Estimates from a network trained on simulations for known or invented materials (not simulated directly)

[ML-r²SCAN] monoclinic Ni2V3P10 [C2/m], neutral missing phosphorus atom (Va(P)), P-rich: defect formation energy = 1.56 eV